Approximate values: calculated results with some random noise added.

In the case of F on O's site next to N on O's site in β-Ga2O3 (C2/m), the ε(+/0) − Ev from approximate r2SCAN meta-GGA is about 1.3 eV.
For reference, the approximate r2SCAN meta-GGA ε(2+/+) − Ev for an O monovacancy (VO) in baddeleyite-type hafnium oxide is 2.82 eV.
The upper limit of the migration energy for three-dimensional diffusion for vacancy-assisted diffusion of substitutional Ge on Zr sites in monoclinic zirconia (charge state -4), according to approximate r2SCAN meta-GGA, is 3.67 eV.
As for As- or P-site C at the In₀.₅Ga₀.₅P-on-GaAs(001) interface (1.56 x 10^14 cm^-2), the energy of segregation to the interface from within In₀.₅Ga₀.₅P with approximate HSE06 hybrid DFT comes out at -0.3 eV.
For a system consisting of Al- or In-site Ge at the In₀.₅Al₀.₅As-on-InP(001) interface (0.72 x 10^14 cm^-2), the approximate r2SCAN meta-GGA energy of segregation to the interface from within In₀.₅Al₀.₅As is about 0.02 eV.
